Formula & Space group & Method & Modulus of elasticity in shear [GPa] \\
\hline
Na3In2Pb3 & P63/mcm & ML-r2SCAN & 8.6 \\
ordered Ba$_{0.5}$Ca$_{0.5}$Cu$_{5}$ & C222$_{1}$ & ML-r2SCAN & 32.6 \\
LaMnGa3 & P-6 & ML-r2SCAN & 47.4 \\
Al$_{2}$Hf$_{3}$Ir$_{2}$MgPd & Amm2 & ML-r2SCAN & 55 \\